Every entry in this file is a machine-learned estimate of what the listed functional would return, not a calculated or measured result. Some random noise has been added.

Entry for a vacancy on the B sublattice as a nearest neighbour of an interstitial Co atom in BN (P63/mmc): ML-estimated HSE06 defect-pair binding energy (all species neutral, positive for attraction) = 8.2 eV.
We consider substitutional Bi on the O site directly beside Re at a site normally held by Zr in ZrO2, for which the ML-estimated HSE06 neutral-pair binding energy is about 1.58 eV.
In ML-estimated r2SCAN, the relaxed interfacial work of separation associated with Al(001) on aluminium diboride-type MgB2(10-11) with O at an areal density of 13.3 nm^-2 where the two meet (remark: not checked against measurements) is 0.5 J/m2.
Based on ML-estimated r2SCAN, the bulk-to-interface segregation energy for an interstitial Pt atom placed at the Li (bcc)-on-Si(001) interface (remark: an idealized interface) is estimated at -3.1 eV.
With the ML-estimated r2SCAN functional, the interface segregation energy (lowest-energy interface site minus semiconductor bulk site) for an interface between CuS2 and Si(110) containing Ga on a host lattice site (remark: an idealized interface) works out to -0.5 eV.
